These calculated values have been blurred a little, so none is exact

At the approximate HSE06 level, Ti on Al's site next to Y on Al's site in alpha-Al2O3 [R-3c] shows a donor level (0/+) above E_v of 4.55 eV. At the approximate HSE06 level, lutetium substituting for hafnium complexed with calcium substituting for hafnium in monoclinic HfO2 [P21/c] (remark: the host may rearrange around Ca_Hf–Lu_Hf(0); the host may rearrange around Ca_Hf–Lu_Hf(-1)) shows an acceptor level (-/0) above E_v of 0.36 eV.